Estimated by a model fitted to DFT

With ML-estimated hybrid DFT (HSE06), we obtain for a germanium-vacancy complex in c-Si (remark: shallow levels aren't counted) an E(−1/−2) - E_VBM of 1.04 eV.
Calculations on a defect pair of a fluorine substitutional on oxygen and a tin substitutional on zirconium in monoclinic ZrO2 [P2_1/c, No. 14] with ML-hybrid DFT (HSE06) (remark: shallow levels aren't counted) yield an E(+1/−1) - E_VBM of 3.87 eV.
Calculations on a defect pair of the chlorine interstitial and the manganese interstitial in C [Fd-3m, No. 227] with ML-predicted hybrid DFT (HSE06) (remark: shallow levels aren't counted) yield an E(+2/+1) - E_VBM of 1.58 eV.
Calculations on a defect pair of a nitrogen substitutional on phosphorus and a vacancy on the phosphorus sublattice in ZB InP with ML-estimated hybrid DFT (HSE06) (remark: shallow levels aren't counted) yield an E(+3/+1) - E_VBM of 0.28 eV.